Machine-learning estimates, not calculations

wurtzite GaN, nearest-neighbor pair of Si at a Ga site and Cu on the Ga site by ML-predicted HSE06 (remark: shallow levels aren't counted) → location of ε(+1/0) above the valence band edge 0.28 eV
TiSi2 (Fddd), O migration by the interstitial mechanism, C54 by surrogate r2SCAN → rate-limiting migration barrier 1.02 eV
4H-SiC (P63mc), Co on C's site next to vanadium (V, which isn't a vacancy) on Si's site by estimated HSE → binding energy of the complex for Co(C)^× + vanadium(Si)^× ⇌ (Co(C)–vanadium(Si))^× (> 0 is attractive) 1.57 eV
monoclinic HfO2 (P21/c), Ca at a Hf site paired with P replacing an O atom by ML-HSE06 (remark: shallow levels aren't counted) → location of ε(+5/+3) above the valence band edge 1.27 eV